Estimates, from a fitted model

Table. ML-estimated longitudinal speed of sound [km/s].
Ba₂BeSb₂ | 3.43